Surrogate-model predictions

formula	method	remark	work of separation W_sep [J m⁻²]
P6_3/mcm Sc5Ge3(10-10) on top of P6_3/mcm Hf5Ge3(10-11)	ML-predicted r²SCAN+rVV10	-	3
Fm-3m YH2(110) on top of Pm-3m RuAl(100)	ML-predicted r²SCAN+rVV10	-	3.3
Pnma NiSi(001) on top of C2/c YNbO4(22-1)	ML-predicted r²SCAN+rVV10	this method failed a lab check: work of separation	1.26
Fm-3m Ag(111) on top of I4/mmm Y2BiO2(103)	ML-predicted r²SCAN+rVV10	-	1.18